Estimated by a model fitted to DFT

Pmmn RuB2(100) on Pnnm Bi2O2S(021) was studied in ML-predicted r2SCAN+rVV10 (remark: this method failed a lab check: work of separation), where its work of separation per unit area equals 1.5 J/m².

Within ML-predicted r2SCAN+rVV10, P213 FeSi(100) on F-43m YNiBi(100) is found to have a work of separation per unit area of 3.1 J/m².